Machine-learning estimates, not calculations

ML-estimated r2SCAN+rVV10 predicts that orthorhombic HfSi(210)/cubic SrO(100) (remark: this method failed a lab check: work of separation) has a work of separation W_sep of 1.1 J m-2.
ML-estimated r2SCAN+rVV10 predicts that P-3m1 ZrTe2(0001) on I-42m Ag2BaGeS4(100) (remark: this method failed a lab check: work of separation) has a work of separation W_sep of 0.3 J m-2.
ML-estimated r2SCAN+rVV10 gives tetragonal CoPt(100)/D03 Fe3Si(110) a work of separation W_sep of 4.4 J m-2.
ML-estimated r2SCAN+rVV10 predicts that I4/mcm CuAl2(110) on P4/mbm Nb3B2(100) has a work of separation W_sep of 3.5 J m-2.
ML-estimated r2SCAN+rVV10 gives cubic SrHg(110)/hexagonal Be(10-11) a work of separation W_sep of 1.8 J m-2.
ML-estimated r2SCAN+rVV10 predicts that orthorhombic Ru2Si(001)/orthorhombic LaRh(010) has a work of separation W_sep of 3 J m-2.
ML-estimated r2SCAN+rVV10 predicts that Fm-3m BaO(100) on R-3 CaMgC2O6(21-34) has a work of separation W_sep of 0.4 J m-2.
ML-estimated r2SCAN+rVV10 predicts that orthorhombic Ti6Ge5(010)/monoclinic BiVO4(010) (remark: this method failed a lab check: work of separation) has a work of separation W_sep of 1.7 J m-2.
ML-estimated r2SCAN+rVV10 gives hexagonal Ru2B3(10-10)/bcc Cr(110) a work of separation W_sep of 5 J m-2.
ML-estimated r2SCAN+rVV10 gives cubic SrCl2(111)/loellingite FeAs2(101) a work of separation W_sep of 0.4 J m-2.
ML-estimated r2SCAN+rVV10 gives KBr(001) covered by Li(110) (remark: this method failed a lab check: a work of adhesion's change between two substrates) a work of separation W_sep of 0.3 J m-2.
ML-estimated r2SCAN+rVV10 predicts that delafossite PtCoO2(0001)/rhombohedral YOF(0001) (remark: this method failed a lab check: work of separation) has a work of separation W_sep of 1.1 J m-2.